Estimates, from a fitted model

For each compound: ML-estimated transverse velocity [mm/μs]; ML-estimated thermal conductivity λ [W m⁻¹ K⁻¹]; ML-estimated Debye temperature [K]
S0.11Ag2Se0.89: 1.2, 0.253, 147
GeS6Ta3: 2.7, 5.3, 295
Si2C0.3O0.7S: 3.5, 4.62, 410
HTl [I4/mmm]: 1.0, 20.9, 107
InCu3AgSe5: 1.8, 1.15, 205
GeKSe3: 1.5, 0.98, 160
dichromium carbide: 4.3, 10.1, 662
Ca2.99Mg0.01Fe1.9Al0.1Si3O12: 4.8, 7.2, 727
HfSbNi [F-43m]: 2.4, 12.4, 289
KNa2Pb2Cl7: 1.6, 0.471, 172
Cr2Ge3Mg3O12: 4.1, 4.16, 629
CuNdSe6Yb3: 2.1, 0.98, 221
Ga7O10: 3.7, 15.5, 564
Cu0.7Ag0.3InTe2: 1.7, 1.78, 182
IrFe4P2: 2.8, 4.82, 363
O4SeZn2: 2.2, 1.78, 306
Cu2O5Tb2: 2.8, 3.21, 384
Cr2O: 3.7, 10.9, 537
CdSb2Sr2: 2.0, 0.97, 211
CdInCuS3: 2.1, 2.23, 241
CdGaAsSe: 2.2, 5.3, 245
As10Cd9Ce3Fe: 2.1, 1.68, 217
AlC2Hf3: 3.4, 24.3, 454
AgSbS0.12Te1.88: 1.6, 4.53, 167
RbBr0.6I0.4: 1.3, 1.69, 122
BaMn0.31Fe1.69As2: 2.5, 2.15, 282
GeInS3: 2.1, 1.89, 225
Ca2GeS4 [R-3]: 2.7, 2.43, 309
As8Pd4Yb3 [Pbam]: 2.0, 7.8, 229
CrSnTe3: 1.6, 1.20, 181
GdN5O14: 2.0, 1.92, 270
In4O: 1.6, 15.4, 164